Estimated by a model fitted to DFT

Calculations on P63/mmc La(0001) on P-3m1 Ni2In3(01-11) with estimated r2SCAN+rVV10 yield an ideal work of separation (W<sub>sep</sub>) of 2.29 J/m². With estimated r2SCAN+rVV10, we obtain for P<sub>2</sub>O<sub>5</sub>(100) on a NaInSe<sub>2</sub>(10-14) substrate an ideal work of separation (W<sub>sep</sub>) of 0.24 J/m². Calculations on Au(110) on a NbAu<sub>2</sub>(11-20) substrate with estimated r2SCAN+rVV10 yield an ideal work of separation (W<sub>sep</sub>) of 2.87 J/m². Calculations on Pm-3m ScPt3(111) on Pm-3m CoAl(110) with estimated r2SCAN+rVV10 yield an ideal work of separation (W<sub>sep</sub>) of 4.06 J/m².